Predictions of a model fitted to DFT for possibly hypothetical materials

We ran ML-r²SCAN+rVV10 on SnCaTeS (Cc) and found that its estimated band gap is 0.82 eV.

When Hf₂Be₄GaCo₂As₂Ir (Pm) is calculated with ML-r2SCAN, the estimated band gap is 0.03 eV.

When Cs2Hf6N3Se6 (P-31m) is calculated with ML-r2SCAN, the estimated band gap is 0.00 eV.

We ran ML-r2SCAN on OsTaKO₈ (Cmcm) and found that its estimated band gap is 0.49 eV.

When VTiB4 (P6/mmm) is calculated with ML-r2SCAN, the estimated band gap is 0.00 eV.

When WNiB (Pnma) is calculated with ML-r2SCAN, the estimated band gap is 0.00 eV.

We ran ML-r2SCAN on InZnAgTi (P2₁/c) and found that its estimated band gap is 0.00 eV.

We ran ML-r²SCAN+U+rVV10 on FeCuCs₂Br₆ (I4/mmm) and found that its estimated band gap is 0.37 eV.